ML estimates.

[ML-HSE06] KTe2Pd2Au (Pnma, No. 62), point defect V_Au (remark: further charges may be stable): (0/1−) charge transition level above the VBM = 0.13 eV
[ML-r2SCAN] Sc6Ir2Tl intermetallic (Immm, No. 71), (1 1 0) facet: work function Φ = 3.69 eV
[ML-r2SCAN] Hf6Zr3GeO19 (P-1), neutral O vacancy, O-rich: E_form = 5.90 eV
[ML-r2SCAN] dysprosium copper tungsten oxide DyCuW2O8 (P2/c, No. 13): modulus of rigidity = 37.0 GPa